A fitted model's guesses for possibly hypothetical materials (not calculations):

formula & symmetry & functional & remark & predicted band gap [eV] \\
\hline
ScPd8Ag2 & C2/m & ML-GGA-PBEsol & - & 0.00 \\
Na$_2$Hg$_3$S$_4$ (sodium mercury sulfide) & Pbca & ML-r²SCAN+rVV10 & - & 1.84 \\
Tb$_2$Mn$_2$CrSb$_{12}$Ru$_{10}$ & I4mm & ML-r²SCAN & 4f levels left out & 0.00 \\
ordered IrNi$_2$Ga$_{0.75}$Al$_{0.25}$ & R$\bar{3}$m & ML-r²SCAN & - & 0.00 \\